Estimated by a model fitted to DFT

o-HfO2 (Pca21), Ca on Hf's site next to interstitial C by estimated HSE06 -> association energy for Ca_Hf(-2) + C_i(+4) → Ca_Hf–C_i(+2) 2.24 eV